Machine-learning estimates, not calculations

| compound | method | remark | work of separation [J/m²] |
|---|---|---|---|
| La₂Zr₂O₇(110) with a CdTe(110) overlayer | ML-predicted r²SCAN+rVV10 | - | 0.38 |
| CsCl(110) with a Ni₃Sn₄(001) overlayer | ML-predicted r²SCAN+rVV10 | this method failed a lab check: work of separation | 0.4 |
| FeSi₂(110) with a HfGe₂(010) overlayer | ML-predicted r²SCAN+rVV10 | this method failed a lab check: work of separation | 2.76 |
| KLaS₂(101̄4) with a Cu₂HgSiTe₄(001) overlayer | ML-predicted r²SCAN+rVV10 | - | 0.59 |
| BaO₂(001) with a t-HfO₂(100) overlayer | ML-predicted r²SCAN+rVV10 | - | 0.77 |
| Ta₂Ni(110) with a TiGe₂(010) overlayer | ML-predicted r²SCAN+rVV10 | - | 4.43 |
| Pt(111) with an YGe(001) overlayer | ML-predicted r²SCAN+rVV10 | - | 3.65 |
| Ge(110) with a Ti₈Se₃(001) overlayer | ML-predicted r²SCAN+rVV10 | this method failed a lab check: work of separation | 2.45 |
| Fd-3m ZnGa2O4(110) on P-4m2 AlInAs2(100) [zincblende (110)] | ML-predicted r²SCAN+rVV10 | - | 1.71 |
| Pm-3m MgPd(111) on R-3m SnSb2Te4(0001) | ML-predicted r²SCAN+rVV10 | this method failed a lab check: work of separation | 1.58 |
| CuInSe₂(110) with a Na(110) overlayer | ML-predicted r²SCAN+rVV10 | this method failed a lab check: work of separation | 1.23 |
| body-centered cubic W(111) with a HfTe₅(010) overlayer | ML-predicted r²SCAN+rVV10 | - | 1.93 |
| GaSb(110) with a NdTe(100) overlayer | ML-predicted r²SCAN+rVV10 | this method failed a lab check: work of separation | 0.84 |
| Tc(101̄0) with a Be(0001) overlayer | ML-predicted r²SCAN+rVV10 | - | 4.29 |
| P4/nmm SrHBr(001) on P4/nmm LaCuOSe(100) | ML-predicted r²SCAN+rVV10 | - | 0.4 |
| YRh₂(100) with an Y₂C(0001) overlayer | ML-predicted r²SCAN+rVV10 | - | 2.84 |
| Ge(100) with a BaH₂(001) overlayer | ML-predicted r²SCAN+rVV10 | - | 1.3 |
| BaCeO₃(001) with a Ni₃P(110) overlayer | ML-predicted r²SCAN+rVV10 | this method failed a lab check: work of separation | 1.32 |
| C2/m Ni3Sn4(001) on Cmcm VB(010) | ML-predicted r²SCAN+rVV10 | - | 3.31 |
| Fm-3m ScSb(100) on P63mc CdSe(10-10) | ML-predicted r²SCAN+rVV10 | this method failed a lab check: work of separation | 0.61 |
| AgMg(110) on Mo-ended Mo3Si(001) (A15 structure) | ML-predicted r²SCAN+rVV10 | this method has passed no lab check, and failed one on pairs that react | 2.3 |
| Sb(0001)–Mo₂C(111) (ζ-Fe2N type) interface | ML-predicted r²SCAN+rVV10 | this method has passed no lab check, and failed one on pairs that react | 1.81 |